Learned estimates of DFT results (not first-principles results):

Formula; Theory; Remark; Schottky barrier height for electrons [eV]
gallium phosphide (110) covered by LaIr₅; ML-r²SCAN with HSE06 band edges; this method failed a lab check; 1.21
gallium nitride (101̄0) covered by ruthenium aluminide; ML-r²SCAN with HSE06 band edges; this method failed a lab check; 1.24
In₂AsP(001) covered by zirconium monogermanide; ML-r²SCAN with HSE06 band edges; this method failed a lab check; -0.07
TiTe on InAs(110); ML-r²SCAN with HSE06 band edges; this method failed a lab check; -0.53
4H-SiC(0001̄) covered by V₃Ge; ML-r²SCAN with HSE06 band edges; this method failed a lab check; 1.33
zinc oxide (101̄0) covered by indium triphosphide; ML-r²SCAN with HSE06 band edges; this method failed a lab check; -0.04
3C-SiC(100) covered by YNi₃; ML-r²SCAN with HSE06 band edges; this method failed a lab check; 0.53
zinc oxide (101̄0) covered by Au₂Bi; ML-r²SCAN with HSE06 band edges; this method failed a lab check; 0.05
AlGaN₂(0001) covered by indium bismuthide; ML-r²SCAN with HSE06 band edges; this method failed a lab check; 1.43
ScRh on 3C-SiC(001); ML-r²SCAN with HSE06 band edges; this method failed a lab check; 0.45
SiGe(110) covered by hafnium nitride; ML-r²SCAN with HSE06 band edges; this method failed a lab check; 0.79
silicon(110) covered by YCu₅; ML-r²SCAN with HSE06 band edges; this method failed a lab check; 0.41
ScPd2Ga on O-terminated diamond(001); ML-r²SCAN with HSE06 band edges; this method failed a lab check; 3.48
cadmium telluride (110) covered by Zr₃Au; ML-r²SCAN with HSE06 band edges; this method failed a lab check; -0.08
aluminum nitride (0001̄) covered by Hf₂Ga₃; ML-r²SCAN with HSE06 band edges; this method failed a lab check; 2.73
silicon(111) covered by ScRh₃; ML-r²SCAN with HSE06 band edges; this method failed a lab check; 0.55
PtCoO2 on InAs(001); ML-r²SCAN with HSE06 band edges; this method failed a lab check; -0.38
PtBi on 6H-SiC(000-1); ML-r²SCAN with HSE06 band edges; this method failed a lab check; 1.07
O-terminated diamond(100) covered by RuSb; ML-r²SCAN with HSE06 band edges; this method failed a lab check; 3.05
InAlP₂(001) covered by ErZn₁₂; ML-r²SCAN with HSE06 band edges; "this method failed a lab check; 4f levels left out"; 0.95
AlGaN₂(0001̄) covered by Y₃Au₂; ML-r²SCAN with HSE06 band edges; this method failed a lab check; 1.75
zinc oxide (0001̄) covered by NbCr₂; ML-r²SCAN with HSE06 band edges; this method failed a lab check; 0.25
AlGaN₂(0001̄) covered by VIr; ML-r²SCAN with HSE06 band edges; this method failed a lab check; 1.55
HfNi2Ga on InP(110); ML-r²SCAN with HSE06 band edges; this method failed a lab check; 0.22